{"formula": "Rb4BeP2(10-14)", "sg": "R-3m, no. 166", "case": "from the bulk band edges", "xc": "ML-HSE", "ionisation energy [eV]": 2.5}
{"formula": "Mg2NbN3(310)", "sg": "C2/c, no. 15", "case": "from the bulk band edges", "xc": "ML-r²SCAN", "ionisation energy [eV]": 4.6}
{"formula": "Sr2SnO4(210)", "sg": "I4/mmm, no. 139", "case": "from the bulk band edges", "xc": "ML-HSE", "ionisation energy [eV]": 5.8}
{"formula": "Ba9Ge2As2H2N6", "sg": "P21/c", "case": "(011) surface, from the bulk band edges", "xc": "ML-HSE", "ionisation energy [eV]": 2.5}
{"formula": "LiCu2PS4", "sg": "Pmn21", "case": "(110) surface, from the bulk band edges", "xc": "ML-r²SCAN", "ionisation energy [eV]": 4.9}
{"formula": "Ag2TiSe3(20-1)", "sg": "C2/m, no. 12", "case": "from the bulk band edges", "xc": "ML-r2SCAN+rVV10", "ionisation energy [eV]": 5.5}
{"formula": "CaGa2S4(0001)", "sg": "R-3m, no. 166", "case": "from the bulk band edges", "xc": "ML-r2SCAN+rVV10", "ionisation energy [eV]": 5.5}
{"formula": "LuNbO4(11-20)", "sg": "R3m, no. 160", "case": "from the bulk band edges", "xc": "ML-HSE", "ionisation energy [eV]": 7.6}
{"formula": "Bi(NO3)3(001)", "sg": "P2_1/c, no. 14", "case": "from the bulk band edges", "xc": "ML-r²SCAN", "ionisation energy [eV]": 8.7}
{"formula": "Mg3Nb6O11(0001)", "sg": "P-3m1, no. 164", "case": "from the bulk band edges", "xc": "ML-r²SCAN", "ionisation energy [eV]": 3.4}
{"formula": "Na2Zn2Ge2O7(010)", "sg": "Ama2, no. 40", "case": "from the bulk band edges", "xc": "ML-r²SCAN", "ionisation energy [eV]": 6.3}
{"formula": "EuLa2O4Br(001)", "sg": "P4/mmm, no. 123", "case": "from the bulk band edges", "xc": "ML-r²SCAN", "ionisation energy [eV]": 6.4}
{"formula": "Bi2O2S(001)", "sg": "I4/mmm, no. 139", "case": "from the bulk band edges", "xc": "ML-HSE", "ionisation energy [eV]": 5.9}
{"formula": "BeHfN2", "sg": "I-42d", "case": "(211) surface, from the bulk band edges", "xc": "ML-r²SCAN", "ionisation energy [eV]": 4.5}
{"formula": "K2MnS2(130)", "sg": "Ibam, no. 72", "case": "from the bulk band edges", "xc": "ML-HSE", "ionisation energy [eV]": 3.4}
{"formula": "Li4OCl2", "sg": "I4/mmm", "case": "(301) surface, from the bulk band edges", "xc": "ML-HSE", "ionisation energy [eV]": 6.5}
{"formula": "KCu2Sc3Te6(010)", "sg": "C2/m, no. 12", "case": "from the bulk band edges", "xc": "ML-r2SCAN+rVV10", "ionisation energy [eV]": 4.5}
{"formula": "RaGd2O4(001)", "sg": "C2/m, no. 12", "case": "from the bulk band edges", "xc": "ML-r2SCAN+rVV10", "ionisation energy [eV]": 4.7}
{"formula": "Zn3Ni9Pd2O16(10-2)", "sg": "P1, no. 1", "case": "from the bulk band edges", "xc": "ML-HSE", "ionisation energy [eV]": 5.9}
{"formula": "SiS2", "sg": "Ibam", "case": "(110) surface, from the bulk band edges", "xc": "ML-r2SCAN+rVV10", "ionisation energy [eV]": 6.4}
{"formula": "CdInSbTe(11-20)", "sg": "R3m, no. 160", "case": "from the bulk band edges", "xc": "ML-HSE", "ionisation energy [eV]": 5.2}
{"formula": "BiScS3(10-1)", "sg": "P2_1/m, no. 11", "case": "from the bulk band edges", "xc": "ML-r2SCAN+rVV10", "ionisation energy [eV]": 5.8}
{"formula": "Rb2MgCdAs2(112)", "sg": "P-4m2, no. 115", "case": "from the bulk band edges", "xc": "ML-HSE", "ionisation energy [eV]": 3.4}
{"formula": "Se2O3F2", "sg": "P-1", "case": "(01-1) surface, from the bulk band edges", "xc": "ML-r2SCAN+rVV10", "ionisation energy [eV]": 7.7}
{"formula": "Sr3Ge2P4(10-1)", "sg": "P2_1/c, no. 14", "case": "from the bulk band edges", "xc": "ML-r2SCAN+rVV10", "ionisation energy [eV]": 4.0}
{"formula": "Hg2P3Cl(100)", "sg": "C2/c, no. 15", "case": "from the bulk band edges", "xc": "ML-HSE", "ionisation energy [eV]": 6.0}
{"formula": "Zn4B6O12S(411)", "sg": "I-43m, no. 217", "case": "from the bulk band edges", "xc": "ML-HSE", "ionisation energy [eV]": 8.6}
{"formula": "baddeleyite-type LuOF(100)", "case": "from the bulk band edges", "xc": "ML-HSE", "ionisation energy [eV]": 8.4}
{"formula": "Li2HoYTe4", "sg": "P3m1", "case": "(11-20) surface, from the bulk band edges", "xc": "ML-HSE", "remark": "4f levels left out", "ionisation energy [eV]": 5.2}
{"formula": "B3As2P(101)", "sg": "Cc, no. 9", "case": "from the bulk band edges", "xc": "ML-r²SCAN", "ionisation energy [eV]": 5.2}
{"formula": "Ba3Te2S7", "sg": "I4/mmm", "case": "(100) surface, from the bulk band edges", "xc": "ML-HSE", "ionisation energy [eV]": 4.6}
{"formula": "Sb2Te3(21-31)", "sg": "R-3m, no. 166", "case": "from the bulk band edges", "xc": "ML-r2SCAN+rVV10", "ionisation energy [eV]": 4.6}